# Neural-network predictions

Task: estimate the ML-HSE06, on the structure from r²SCAN+U result for garnet-type Mn3Cr2Ge3O12.
Answer: electronic permittivity 3.84

Task: estimate the ML-GW (G0W0@r²SCAN) result for SrAl2O4 [P63].
Answer: estimated band gap 7.13 eV

Task: estimate the ML-HSE06 + SOC result for the In0.125Ga0.875As0.125Sb0.875/Al0.375Ga0.625As0.4375Sb0.5625 interface (substrate: AlSb(001)) (remark: this method failed a lab check).
Answer: electron barrier from the first layer into the second 0.18 eV

Task: estimate the ML-r²SCAN with HSE06 band edges result for a Ga dopant on a Mg site (Ga_Mg) in MgSiP2 [Pna21] (remark: further charges may be stable).
Answer: transition level above valence band (0/-1) 2.22 eV

Task: estimate the ML-DFT (r2SCAN) result for intermetallic Ni3Au3Ga2 [P-62m].
Answer: plasma frequency 4.77 eV

Task: estimate the ML-DFT (r2SCAN) result for RbAlF4 (rubidium aluminum fluoride) [P4/mmm].
Answer: shear modulus 32.3 GPa

Q: What does ML-r²SCAN with hybrid band edges give for the a-Ta0.9Al0.1O1.75N0.44–monolayer MoS2 interface (remark: a learned potential made the glass; this method failed a lab check)?
A: The electron barrier is 0.86 eV.

Task: estimate the ML-DFT (r2SCAN) result for the (010) surface of Bi6IO12 [Fmm2].
Answer: work function 4.41 eV